Similarly, the ML-estimated highest phonon frequency of LiAg3Ir0.4Ti1.6O6 is 89.6 meV.
Similarly, the ML-estimated highest phonon frequency of ReHO4 is 200 meV.
Similarly, the ML-estimated highest phonon frequency of C2/c Fe2Ir3O8 is 87.4 meV.
Similarly, the ML-estimated highest phonon frequency of Na2PdBr6 is 32.1 meV.